Machine-learning estimates, not calculations

Task: estimate the ML-r²SCAN+rVV10 result for YCo$_5$(0001) grown on InP(111)A (remark: this method failed a lab check: work of separation).
Answer: work of separation 2.8 J/m²

Task: estimate the ML-r²SCAN+rVV10 result for Y$_3$Ge$_5$(011) grown on Ba$_2$HfS$_4$(001) (remark: this method failed a lab check: work of separation).
Answer: work of separation 0.9 J/m²

Q: What does ML-r²SCAN+rVV10 give for Pm(0001) grown on SnTe(100) (remark: this method failed a lab check: work of separation)?
A: The work of separation is 2.1 J/m².

Q: What does ML-r²SCAN+rVV10 give for a K(110)/Mo$_2$N(001) stack (remark: this method has passed no lab check, and failed one on pairs that react)?
A: The work of separation is 0.8 J/m².